| crystal | symmetry | case | theory | remark | result |
|---|---|---|---|---|---|
| Tl2SiTe | No. 229 | (100) face | ML-RPBE | - | CO adsorption energy (RPBE) -0.1 eV |
| CoNiGeB glass (atomic ratio Co:Ni:Ge:B = 68:15:12:5) | - | - | ML-r2SCAN meta-GGA | a learned potential made the glass; the modulus is about 15% above a fully relaxed glass's | Young modulus 139 GPa |
| WIr3/β-Ga2O3(001) | - | - | ML-r2SCAN meta-GGA | - | interfacial energy 2.6 J m⁻² |
| YGaIrO6 | P-31c | - | ML-r2SCAN meta-GGA | - | effective mass (holes) 4 m_e |